ML-r2SCAN predicts that Nb3Sc8Cu (R3m) has a mean sound velocity vm of 2.98 km s⁻¹.
ML-r2SCAN predicts that Bi6Se (R-3m, rhombohedral) has a mean sound velocity vm of 1.55 km s⁻¹.
ML-r2SCAN predicts that W2Cr2AlTa13C11 (I-4, tetragonal) has a mean sound velocity vm of 3.85 km s⁻¹.
ML-r²SCAN+rVV10 predicts that TePS2 (Pm) has a mean sound velocity vm of 1.62 km s⁻¹.
ML-r2SCAN predicts that Y5NS4 (R-3m, rhombohedral) has a mean sound velocity vm of 3.93 km s⁻¹.
ML-r2SCAN predicts that GaIn2Au2 (P21/m, monoclinic) has a mean sound velocity vm of 1.42 km s⁻¹.
ML-r2SCAN gives SnCdAg2Se2S2 (C2, monoclinic) a mean sound velocity vm of 1.70 km s⁻¹.
ML-r2SCAN predicts that MnCoPtAl (Pmmm) has a mean sound velocity vm of 3.26 km s⁻¹.
ML-r²SCAN+U gives PbCo3F8 (Cm, monoclinic) a mean sound velocity vm of 2.23 km s⁻¹.
ML-r2SCAN predicts that Zr5SbGe4 (Immm, orthorhombic) has a mean sound velocity vm of 3.28 km s⁻¹.
ML-r2SCAN gives Al3Co28La18 (I4/mmm, tetragonal) a mean sound velocity vm of 1.92 km s⁻¹.
ML-r2SCAN predicts that Ni3Mn2Si3 (Pm, monoclinic) has a mean sound velocity vm of 3.88 km s⁻¹.
ML-r²SCAN+rVV10 gives AlAsS4 (C2/c, monoclinic) a mean sound velocity vm of 1.95 km s⁻¹.
ML-r2SCAN gives InAg3Y2S6 (C2/m, monoclinic) a mean sound velocity vm of 1.92 km s⁻¹.
ML-r2SCAN predicts that La7Mg7Al8Si2Ni3Pt7 (R3m, rhombohedral) has a mean sound velocity vm of 2.62 km s⁻¹.
ML-r2SCAN gives CrSrBa2O6 (P4/m, tetragonal) a mean sound velocity vm of 2.62 km s⁻¹.
ML-r²SCAN+rVV10 gives Al3Y18Se8S6 (P3m1, trigonal) a mean sound velocity vm of 3.36 km s⁻¹.
ML-r2SCAN predicts that Ti8SnSb2Ru (I4/mmm) has a mean sound velocity vm of 3.25 km s⁻¹.
ML-r2SCAN gives YNbNiSn2Pd (P2/c) a mean sound velocity vm of 2.95 km s⁻¹.
ML-r2SCAN gives PbAl3Zr15C7 (Cmcm, orthorhombic) a mean sound velocity vm of 4.17 km s⁻¹.
ML-r2SCAN gives ordered Sr1.5Ca0.5Sn (Ibam, orthorhombic) a mean sound velocity vm of 2.25 km s⁻¹.
ML-r2SCAN gives ScCo3 (Pm-3m) a mean sound velocity vm of 2.53 km s⁻¹.
ML-r2SCAN gives AgTiTa3Te7 (Cmm2, orthorhombic) a mean sound velocity vm of 1.97 km s⁻¹.
ML-r2SCAN predicts that Fe3Cr6Al10Hf9Si7 (P-62m, hexagonal) has a mean sound velocity vm of 3.94 km s⁻¹.